Properties predicted by machine learning (not calculations)

| compound | symmetry | functional | hole mass [m_e] |
|---|---|---|---|
| OsCr2(SeO3)4 | P2/m | ML-r2SCAN+U | 4.5 |
| TlNdS₂ | R3̄m | ML-r2SCAN+rVV10 | 0.36 |
| CuAlP₂S₆ | R3 | ML-r2SCAN | 1.90 |
| Ca2CdBr6 | P-6m2 | ML-r2SCAN+rVV10 | 2.22 |